Machine-learning estimates, not calculations

| formula | functional | remark | work of separation W_sep [J m⁻²] |
|---|---|---|---|
| Fm-3m YP(100) on Pa-3 MgSe2(100) | ML-estimated r²SCAN+rVV10 | this method failed a lab check: work of separation | 0.72 |
| platinum ditelluride (0001) grown on body-centered cubic tungsten (110) | ML-estimated r²SCAN+rVV10 | - | 2.09 |
| tantalum carbide (100) grown on zinc diselenide (100) | ML-estimated r²SCAN+rVV10 | this method failed a lab check: work of separation | 0.98 |
| Fm-3m MgS(100) on P42/mnm SnO2(110) | ML-estimated r²SCAN+rVV10 | - | 0.82 |
| NbRu (101) grown on Y3TaO7 (100) | ML-estimated r²SCAN+rVV10 | this method failed a lab check: work of separation | 1.88 |
| AuSn (10-10) grown on Cu3Sn (001) | ML-estimated r²SCAN+rVV10 | - | 1.87 |
| magnesium silicon arsenide (110) grown on manganese telluride (10-10) | ML-estimated r²SCAN+rVV10 | - | 0.56 |
| pentavanadium trisilicide (110) grown on tantalum disilicide (10-10) | ML-estimated r²SCAN+rVV10 | - | 4.33 |
| dititanium oxide (10-10) grown on SrTl (111) | ML-estimated r²SCAN+rVV10 | - | 2.47 |
| P6/mmm SrPd5(10-10) on C2/m MgV2O6(10-1) | ML-estimated r²SCAN+rVV10 | this method failed a lab check: work of separation | 1.29 |
| Cu3VS4 (100) grown on SrN2O6 (100) | ML-estimated r²SCAN+rVV10 | - | 0.45 |
| body-centered cubic tungsten (100) grown on magnesium tetraboride (101) | ML-estimated r²SCAN+rVV10 | this method failed a lab check: work of separation | 3.84 |
| praseodymium oxychloride (001) grown on potassium peroxide (010) | ML-estimated r²SCAN+rVV10 | - | 0.24 |
| P63/mmc Sm(0001) on P63mc ZnO(0001)A | ML-estimated r²SCAN+rVV10 | this method failed a lab check: work of separation | 3.63 |
| R-3m MoB2(10-14) on Pnnm InS(100) | ML-estimated r²SCAN+rVV10 | this method failed a lab check: work of separation | 1.16 |
| tantalum nitride (11-20) (P-62m) grown on PrMg (110) | ML-estimated r²SCAN+rVV10 | - | 2.82 |